These calculated values have been blurred a little, so none is exact

Calculations on Y on Zr's site next to interstitial H in monoclinic ZrO2 in P21/c with approximate HSE06 yield a neutral-state association energy of 5.19 eV.

With approximate HSE06, we obtain for one Al atom in place of a host Hf atom immediately neighbouring Zr substituting for Hf in o-HfO2 in Pca21 (remark: the host may rearrange around Al_Hf(+1)) an energy lowering upon pairing, Al_Hf(+1) + Zr_Hf(0) → Al_Hf–Zr_Hf(+1) of 0.09 eV.

With approximate HSE06, we obtain for a nearest-neighbor pair of substitutional hafnium on the aluminum sublattice and carbon substituting for oxygen in α-Al2O3 (remark: C_O–Hf_Al(+7) may not be converged; the host may rearrange around C_O–Hf_Al(+7); C_O(+6) may not be converged) a binding energy with the Fermi level at the valence band's top of -1.54 eV.

With approximate HSE06, we obtain for a nearest-neighbor pair of Zr at an Al site and S in place of one N atom in wurtzite AlN an energy gain upon S_N(0) + Zr_Al(-1) → S_N–Zr_Al(-1) of 0.91 eV.

With approximate HSE06, we obtain for one F atom in place of a host C atom and substitutional Mg on the Si site on neighbouring sites in 4H-SiC a pair binding energy (F_C(+3) + Mg_Si(-2) → F_C–Mg_Si(+1)) of 4.5 eV.

Calculations on a vacancy of Al next to a vacancy of As in zinc-blende AlAs with approximate HSE06 (remark: v_Al can rearrange into a lower defect) yield an energy gain upon v_Al(-3) + v_As(+1) → v_Al–v_As(-2) of 3.04 eV.

Calculations on Zn on Ga's site next to interstitial Ga in wurtzite GaN with approximate HSE06 (remark: Zn_Ga–Ga_i(0) has rearranged away from the named sites) yield a binding energy of the pair in charge state 0 of 1.61 eV.

With approximate HSE06, we obtain for the nearest-neighbour pair of a single Ge atom replacing Si and Ge on the Si sublattice in alpha-quartz SiO2 in P3221 a pair binding energy for a Fermi level at the valence band's top of -0.19 eV.

Calculations on Mg on the Hf sublattice paired with N at a site normally held by O at nearest-neighbour distance in Hf0.5Zr0.5O2 in hafnia's polar orthorhombic form, with Hf and Zr in alternate (001) planes with approximate HSE06 (remark: the host may rearrange around N_O(+5); N_O(+5) may not be converged) yield a binding energy (positive if they attract) (Mg_Hf(-2) + N_O(+5) → Mg_Hf–N_O(+3)) of 3.63 eV.

With approximate HSE06, we obtain for a complex of a Ga_Zn substitution and Sn in place of one In atom in InGaZnO4 in P2/m (an ordered alloy) a pair binding energy for a Fermi level at mid-gap of -0.33 eV.